Rough figures, taken from calculations and perturbed at random.

Within approximate r2SCAN, the three-dimensional migration energy for Mo_i migration in bixbyite indium(III) oxide (Ia-3, 6+ charge state) (remark: r2SCAN's barrier changed by -0.56 eV from the smaller supercell to the larger, so it may not be converged in the cell's size; In r2SCAN another form that isn't compact lies up to 0.7 eV below the one that the barrier counts from; The lowest form's or the saddle's largest moves, in the smaller cell and then in HSE06, add up to over 0.8 Å, so HSE06's value is less sure) comes to about 2.26 eV.
The approximate HSE06 with spin–orbit coupling number for the hole barrier from In0.25Al0.75N into In0.0625Ga0.9375N of the In0.25Al0.75N–In0.0625Ga0.9375N heterointerface, (0001) orientation, at the in-plane lattice constant of GaN (remark: this method failed a lab check: barrier for holes) is -0.3 eV.
With approximate HSE06 with spin–orbit coupling, the hole barrier from CdS into InP for the CdS–InP heterointerface, (110) orientation, at the in-plane lattice constant of InP is -0.96 eV.
Evaluating the φ_Bn for a film of YZn(110) on GdNbO4(010) (remark: this method failed a lab check: a barrier's change between two metals on one substrate; 4f levels left out) with approximate r2SCAN+rVV10 with HSE06 band edges gives 0.58 eV.
For Si on Al's site next to interstitial N in wurtzite AlN (P63mc) (remark: the host may rearrange around Si_Al–N_i(-2)), the charge-state transition level (0/2-) referenced to the VBM expected from approximate r2SCAN is 4.05 eV.
When migration of the Ag_Nb–Va_Nb pair in bcc niobium (Im-3m) is treated with approximate r2SCAN, the energy at the top of the highest solute-atom jump is about 0.6 eV.
